Values estimated by a neural network for possibly hypothetical materials

compound, functional, mass per unit volume [g cm⁻³]
amorphous Si35Fe33Al28Y4 oxide, an ML model of a learned potential, 3.04
amorphous Sb12Ge18Te70, an ML model of a learned potential, 5.63
amorphous Si83Sc17 oxynitride with 16% N, an ML model of a learned potential, 2.56
"a-As–Sb–Te (34 at.% As, 55 at.% Sb and 11 at.% Te)", an ML model of a learned potential, 5.80